Values estimated by a neural network for real and hypothetical materials

formula	space group	method	effective hole mass [m_e]
BaCd3V2O8(OH)2	R-3m	ML-r2SCAN	2.7